According to ML-r2SCAN, PbHf15O32 (space group Im-3m) (remark: without LO-TO splitting) has a top zone-centre optical mode of 758 1/cm.